# Machine-learning estimates for possibly hypothetical materials (not simulated directly)

formula & symmetry & method & density [g/cm³] \\
\hline
La3V3SbRuW21 & P1, No. 1 & ML-r2SCAN+rVV10 & 15.1 \\